{"compound": "Co2TeSe6", "space_group": "#12", "method": "ML-r2SCAN+rVV10", "ΔEf [eV/atom]": -0.2}
{"compound": "GaSe monolayer/Sn(100)", "method": "ML-r2SCAN+rVV10", "rigid work of separation [J/m²]": 0.3}
{"compound": "glassy BYSiOxNy (B:Y:Si = 56:32:12, O:N = 50:50)", "method": "ML-r²SCAN", "remark": "a learned potential made the glass", "static relative permittivity": 11}
{"compound": "cubic ZrN(100)/rhombohedral CuGaO2(01-12)", "method": "ML-r2SCAN+rVV10", "remark": "this method failed a lab check", "work of separation [J/m²]": 1.5}